Surrogate-model predictions for possibly hypothetical materials (not calculations)

S-Si glass (16 at.% Si, balance S) | an ML model of a learned potential | density 1.82 g/cm3
NaTi2O4(OH) homobilayer | ML-r2SCAN+rVV10 (remark: this method failed a lab check) | work of separation 0.502 J m-2
lithium cadmium boride (LiCdB8) in No. 71, (110) face | ML-DFT (r2SCAN) | specific surface energy 1.77 J m-2
Ni3Be on a SiO2 substrate | ML-DFT (r2SCAN) (remark: a learned potential made the glass; this method failed a lab check) | metal gate effective work function 4.40 eV
Co6Ga29 in P-1, (01-1) surface | ML-RPBE | H adsorption energy (RPBE) -0.22 eV
RbCuTeS3 in P21/c | ML-r2SCAN+rVV10 | conduction-band effective mass 0.97 m0
tantalum zirconium aluminum oxide glass (Ta0.64Zr0.21Al0.15O2.245) | ML-DFT (r2SCAN) (remark: a learned potential made the glass) | static dielectric constant ε0 17.4
Pd2Ga on Ge (001) | ML-r2SCAN with HSE06 band edges (remark: this method failed a lab check) | electron Schottky barrier 0.62 eV
CsTlTc2O4F8 in No. 2 | ML-r2SCAN+rVV10 | estimated band gap Eg 2.53 eV
MgAl2SiP4 in I-42m, Si on Al's site, in the growth that favours it most | ML-r2SCAN with HSE06 band edges (remark: further charges may be stable) | defect formation energy at mid-gap -0.05 eV
ZnGe2F6 in P21/c | ML-r2SCAN+U and HSE06 | static εr 6.13
ScRh3 on c-BN (110) | ML-r2SCAN with HSE06 band edges (remark: this method failed a lab check) | electron Schottky barrier 2.96 eV
rubidium nickel phosphide (Rb2NiP2) in No. 63 | ML-DFT (r2SCAN) | static εr 10.8
WRuGe in Pnma, (111) surface | ML-DFT (r2SCAN) | specific surface energy 1.83 J m-2
silver lanthanum telluride (AgLa5Te8) in No. 111, (001) face, from the bulk band edges | ML-r2SCAN+rVV10 | ionization energy 5.30 eV
Sc5CuZn4 in P4/mmm | ML-DFT (r2SCAN) | shear elastic modulus 48.8 GPa
NaNbCl6 homobilayer | ML-r2SCAN+rVV10 (remark: this method failed a lab check) | work of separation 0.219 J m-2
NbPtSi on GaN (0001) | ML-DFT (r2SCAN) | interfacial energy 1.96 J m-2
interface of β-Al0.25In0.25Ga1.5O3 with β-(Al0.75Ga0.25)2O3, coherently strained to (010)-oriented β-AlGaO3 | an ML model of a dielectric-dependent hybrid+SOC (remark: this method failed a lab check) | ΔEv (β-Al0.25In0.25Ga1.5O3 relative to β-Al1.5Ga0.5O3) 0.21 eV
SiTiScON glass (22 at.% Si, 13.2 at.% Ti, 1.5 at.% Sc, 44.3 at.% O and 19 at.% N) | ML-DFT (r2SCAN) (remark: a learned potential made the glass) | energy of formation per atom -2.34 eV/atom
titanium in No. 194, Bi as a dilute alloying solute | ML-DFT (r2SCAN) | solution energy relative to the elemental solute -0.36 eV
InBiH2Se2O2 in No. 150 | ML-hybrid DFT (HSE06) | estimated band gap Eg 1.87 eV
SiAlLaON glass (25.5 at.% Si, 8.2 at.% Al, 5.5 at.% La, 39.5 at.% O and 21.3 at.% N) | ML-hybrid DFT (HSE06) (remark: a learned potential made the glass) | estimated bandgap energy with band tails included 4.39 eV
MgAlPTe in No. 186 | ML-TASK | estimated band gap Eg 2.85 eV
monolayer ZrSe2 in contact with ZrSiTe | ML-r2SCAN+rVV10 | ideal work of separation (unrelaxed) 0.27 J m-2
BZrTe in P4/nmm | ML-r2SCAN+rVV10 | estimated band gap Eg 0.00 eV
BaTiO3/SrHfO3 on SrHfO3(001) | an ML model of a dielectric-dependent hybrid+SOC (remark: this method failed a lab check) | ΔEv (BaTiO3 relative to SrHfO3) 0.92 eV
actinium bromide in No. 176, neutral Br vacancy (V_Br), μ_Br at the Br-rich limit | ML-r2SCAN+rVV10 | E_form 4.37 eV
lanthanum tungsten oxide (La6WO12) in No. 5, (20-1) face, from the bulk band edges | ML-DFT (r2SCAN) | ionization energy 5.76 eV
monolayer WSe2 on CoSi2(111) | ML-r2SCAN+rVV10 | ideal work of separation (unrelaxed) 0.38 J m-2
KIO4 in I41/a, N on O's site | ML-r2SCAN with HSE06 band edges (remark: further charges may be stable) | (0/−) thermodynamic transition level above the valence band edge 3.12 eV
GaAs0.125Sb0.875/GaAs0.5Sb0.5 on In0.5Al0.5As(001) | ML-HSE06+SOC (remark: this method failed a lab check) | ΔEc (GaAs0.5Sb0.5 relative to GaAs0.125Sb0.875) -0.28 eV